Machine-learning estimates, not calculations

We ran ML-estimated r²SCAN+rVV10 on RuAl(110) on NiGe(111) (MnP structure) (remark: this method has passed no lab check, and failed one on pairs that react) and found that its work of separation is 3.7 J/m².
We ran ML-estimated r²SCAN+rVV10 on I-43d Y2C3(110) on I41md TaP(001) and found that its work of separation is 2.96 J/m².